| Compound | Symmetry | Case | Theory | Frequency below which phonons contribute 50% of κ$_{L}$ [1/cm] |
|---|---|---|---|---|
| trigonal CdNa$_{2}$S$_{2}$ | P3m1 | T = 300 K | ML-r2SCAN+rVV10 | 45.0 |